Predictions of a model fitted to DFT for materials that may not exist (not simulated directly)

We ran ML-r²SCAN+rVV10 on amorphous 71.8Ga2O3–10In2O3–18.2ZrO2 (mol%) (remark: a learned potential made the glass) and found that its Young modulus is 119 GPa. When a-B86N14 (density 2.583 g/cm³) is calculated with ML-r²SCAN+rVV10 (remark: a learned potential made the glass), the Young modulus is 395 GPa. When a-Ge0.81B0.19O0.762N0.762 is calculated with ML-r²SCAN+rVV10 (remark: a learned potential made the glass), the Young modulus is 97 GPa. When amorphous 56.3MgO–13.2B2O3–24ZnO–6.6P2O5 (mol%) is calculated with ML-r²SCAN+rVV10 (remark: a learned potential made the glass), the Young modulus is 93 GPa. We ran ML-r²SCAN+rVV10 on amorphous Pt37Al33Hf30 oxide (remark: a learned potential made the glass) and found that its Young modulus is 120 GPa. We ran ML-r²SCAN+rVV10 on amorphous 32.5Ga2O3–42.4GeO2–25.2SnO2 (mol%) (remark: a learned potential made the glass) and found that its Young modulus is 101 GPa. When amorphous 33.3Ga2O3–45.3SnO2–21.3SiO2 (mol%) is calculated with ML-r²SCAN+rVV10 (remark: a learned potential made the glass), the Young modulus is 112 GPa. We ran ML-r²SCAN+rVV10 on amorphous Ga61Hf39 oxide (remark: a learned potential made the glass) and found that its Young modulus is 125 GPa. We ran ML-r²SCAN+rVV10 on a-Ga14Se80Te6 (remark: a learned potential made the glass) and found that its Young modulus is 17 GPa. When a-Ge33Ga24Se43 is calculated with ML-r²SCAN+rVV10 (remark: a learned potential made the glass), the Young modulus is 48 GPa. We ran ML-r²SCAN+rVV10 on amorphous 62.1HfO2–27.6Nb2O5–10.3Y2O3 (mol%) (remark: a learned potential made the glass) and found that its Young modulus is 112 GPa. We ran ML-r²SCAN+rVV10 on amorphous La88Ni12 oxide (remark: a learned potential made the glass) and found that its Young modulus is 77 GPa.